{"formula": "a-SnO2–Al2O3–SiO2 (62.5 mol% SnO2, 25 mol% Al2O3, 12.5 mol% SiO2)", "xc": "ML-r²SCAN with HSE06's shift", "remark": "a learned potential made the glass; this method failed a lab check", "predicted optical band gap (Tauc) [eV]": 3.17}
{"formula": "In3Co2Cu3Ni3", "sg": "Pmmm", "xc": "ML-r2SCAN meta-GGA", "orientation-averaged linear expansion coefficient α(300 K) [ppm/K]": 14.6}
{"formula": "amorphous Hf71P29 oxide", "xc": "ML-r2SCAN meta-GGA", "remark": "a learned potential made the glass", "static relative permittivity ε_r": 12.3}
{"formula": "S12Ta7", "sg": "C2/m, No. 12", "xc": "ML-r²SCAN+rVV10", "bulk modulus B [GPa]": 66}